Estimates for ideal, clean interfaces

1. film of Cr(110) on β-gallia-type Ga₂O₃(010): ML-predicted r²SCAN+rVV10 (remark: this method failed a lab check: a work of adhesion's change between two substrates) work of separation 3.1 J/m2
2. Ta(100) [Im-3m]/MgAu(111) [Pm-3m] stack: ML-predicted r²SCAN+rVV10 work of separation 3.19 J/m2
3. Ba₃Nb₂O₈(0001) [R-3m]/Rb₂Te(111) [Fm-3m] stack: ML-predicted r²SCAN+rVV10 work of separation 0.73 J/m2
4. Au(100) [Fm-3m]/Cs₂ZrCl₆(100) [Fm-3m] stack: ML-predicted r²SCAN+rVV10 (remark: this method failed a lab check: work of separation) work of separation 0.23 J/m2
5. Cmcm CrB(111) on P4mm PbTiO3(100): ML-predicted r²SCAN+rVV10 (remark: this method failed a lab check: work of separation) work of separation 1.49 J/m2
6. TiB₂(0001) [P6/mmm]/TlBiTe₂(0001) [R-3m] stack: ML-predicted r²SCAN+rVV10 (remark: this method failed a lab check: work of separation) work of separation 2.32 J/m2
7. C(0001) [P6₃/mmc]/MoSe₂(0001) [P6₃/mmc] stack: ML-predicted r²SCAN+rVV10 (remark: this method failed a lab check: work of separation) work of separation 0.37 J/m2
8. CsH(100) [Fm-3m]/ZrS₂(0001) [P-3m1] stack: ML-predicted r²SCAN+rVV10 work of separation 0.36 J/m2
9. Co₂Si(100) [Pnma]/LiCl(100) [Fm-3m] stack: ML-predicted r²SCAN+rVV10 (remark: this method failed a lab check: work of separation) work of separation 0.98 J/m2
10. F-43m CdTe(111)B on Fddd RuAl2(001): ML-predicted r²SCAN+rVV10 work of separation 1.14 J/m2
11. P21/c Pd7Se2(001) on P-4m2 AlInP2(100) [zincblende (110)]: ML-predicted r²SCAN+rVV10 (remark: this method failed a lab check: work of separation) work of separation 2.11 J/m2
12. Ti₃AlC(100) [Pm-3m]/PdAs₂(110) [Pa-3] stack: ML-predicted r²SCAN+rVV10 work of separation 2.77 J/m2
13. TbNiSb(110) [F-43m]/BN(0001) [P6₃/mmc] stack: ML-predicted r²SCAN+rVV10 work of separation 0.41 J/m2
14. YGe₃(021) [Cmcm]/Mo(110) [Im-3m] stack: ML-predicted r²SCAN+rVV10 work of separation 3.54 J/m2
15. Ni₂Ge(001) [Pnma]/Pd₃S(001) [Cmcm] stack: ML-predicted r²SCAN+rVV10 work of separation 2.91 J/m2
16. W(110) [Im-3m]/Sn(110) [I4₁/amd] stack: ML-predicted r²SCAN+rVV10 work of separation 3.21 J/m2